Rough figures, taken from calculations and perturbed at random

According to approximate r2SCAN, the 0 state of Ge substituting Si and migrating via a Si vacancy in SiC in P63mc (4H, unpaired electrons: 2) has a migration barrier (at least along [2 1 0]) of 4.46 eV.